ML estimates for possibly hypothetical materials.

Calculations on Cd2AlAsS2 (space group Pmn21) with ML-r2SCAN+rVV10 yield a bulk/shear modulus ratio of 2.78. Calculations on Cs₂Li₃InO₄ (space group Pnnm, orthorhombic) with ML-r2SCAN meta-GGA yield an estimated E_g (direct) of 3.53 eV. Calculations on Ba₄Au₃Ge (space group Pmm2, orthorhombic) with ML-r2SCAN meta-GGA yield a spin-orbit-corrected formation energy per atom of -0.72 eV per atom. Calculations on Nb₃Rh₂Pd (space group P4/mmm, tetragonal) with ML-r2SCAN meta-GGA yield a bulk/shear modulus ratio of 2.84.